The numbers that follow are not calculations or measurements: all are machine-learned estimates of what the specified method would give. Some random noise has been added.

The ML-r2SCAN+rVV10 data give the work of separation after relaxation for the Rh(111)/β-gallia-type Ga2O3(100) stack with Si at 10.4 atoms per nm² between the layers (remark: this method failed a lab check: a work of adhesion's change between two substrates) as about 0.4 J/m².
For the TiN(001)/CrB-type VB(111) junction incorporating F at an areal density of 2.9 nm^-2 (remark: not checked against measurements), ML-r2SCAN gives the relaxed adhesion energy (work per area to split the interface, minimized over which surface keeps the impurity) as about 0.66 J/m².
In the case of the CoAl(110)/Al-ended AlB2(0001) (aluminium diboride structure) stack with 0.19 ML of N between the layers (remark: this method has passed no lab check, and failed one on pairs that react), the relaxed adhesion energy (work per area to split the interface, minimized over which surface keeps the impurity) from ML-r2SCAN+rVV10 is 2.5 J/m2.
Evaluating the work of separation after relaxation for CuZn(110) on rock salt-type TaN(001) with a sheet density of 1.2e15 Al atoms per cm² where the two meet (remark: this method has passed no lab check, and failed one on pairs that react) with ML-r2SCAN+rVV10 gives 2.7 J/m2.
For Sn(100) deposited over Cr at a coverage of 1.08 ML on ruthenium diboride-type RuB2(210) (remark: not checked against measurements), the relaxed separation work (lower of the values for leaving the impurity on the film or on the substrate) expected from ML-r2SCAN is 2.65 J/m².
[ML-r2SCAN] The interfacial work of separation for an overlayer of Ir(001) on rutile-type RuO2(110) with 0.64 ML of H at the buried interface (remark: not checked against measurements) is about 0.9 J/m2.
At the ML-r2SCAN+rVV10 level, the work of separation for a film of Mo(110) on N-ended ε-Fe2N-type Ta2N(11-21) with 0.56 ML of C at the interface (remark: this method has passed no lab check, and failed one on pairs that react) is about 3.7 J/m2.
Property: relaxed separation work; system: ZrO2-ended cubic perovskite-type BaZrO3(001) covered first with 5.7 atoms/nm² of Cl and then with Os(0001) (remark: this method failed a lab check: a work of adhesion's change between two substrates); ML-r2SCAN+rVV10 value: 0.48 J/m2.
Going by ML-r2SCAN+rVV10, the relaxed separation work (lower of the values for leaving the impurity on the film or on the substrate) for La2SiO5(100) (X1 oxyorthosilicate structure) covered first with Cr at a coverage of 0.83 ML and then with Sb(0001) (remark: this method failed a lab check: a work of adhesion's change between two substrates) should be 0.2 J/m2.
